Estimated by a model fitted to DFT

Crystal & Space group & Case & Theory & Result \\
\hline
monoclinic ZrO2 & - & Cu_Zr bound to a nearest-neighbour Zr vacancy [-6] & ML-r2SCAN & diffusion barrier 2.25 eV \\
Al2O3 & R-3c & As_O-V_O pair [-1], corundum & surrogate r2SCAN & long-range migration barrier 4.81 eV \\